{"formula": "ZrHg6Ge2Se12", "sg": "Cmmm", "xc": "ML-r²SCAN+rVV10", "formation energy [eV/atom]": -0.38}
{"formula": "stannic sulfide (SnS2)", "sg": "Fd-3m", "case": "F incorporated on the S sublattice (FS), under the most favorable growth conditions for the defect", "xc": "ML-r²SCAN with HSE06 band edges", "remark": "further charges may be stable", "energy of defect formation with the Fermi level at the gap centre [eV]": -0.03}